Estimated by a model fitted to DFT

formula; functional; remark; work of separation [J/m²]
body-centered cubic Nb (100) with a cubic Sc3InN (110) overlayer; surrogate r2SCAN+rVV10; -; 2.39
orthorhombic BaAg2 (121) with a face-centered cubic Au (110) overlayer; surrogate r2SCAN+rVV10; -; 2.08
Zn(0001) on OsO2(110) (rutile structure); surrogate r2SCAN+rVV10; this method has passed no lab check, and failed one on pairs that react; 1.54
Pm-3m Fe4N(111) on P4/mmm MnPd(110); surrogate r2SCAN+rVV10; -; 3.59
rhombohedral CaGa2As2 (11-20) with an orthorhombic MoGe2 (001) overlayer; surrogate r2SCAN+rVV10; this method failed a lab check: work of separation; 1.7
hexagonal Pd2Ge (10-10) with a 3C-Ag (111) overlayer; surrogate r2SCAN+rVV10; -; 2.32
hexagonal TiSe (10-10) with a cubic SrHg (111) overlayer; surrogate r2SCAN+rVV10; -; 1.11
sillenite-type Bi12GeO20 (110) with a polar orthorhombic ZrO2 (110) overlayer; surrogate r2SCAN+rVV10; -; 1.6
P63/mmc Co(10-10) on I4/m Nb5Te4(100); surrogate r2SCAN+rVV10; -; 1.56
Cmcm TiSi2(010) on Pnma PtSi(100); surrogate r2SCAN+rVV10; -; 3.31
I-43d Y2C3(110) on R-3m RbTmS2(10-14); surrogate r2SCAN+rVV10; this method failed a lab check: work of separation; 1.4
hexagonal FeSn (0001) with a marcasite-type NiSb2 (101) overlayer; surrogate r2SCAN+rVV10; -; 1.99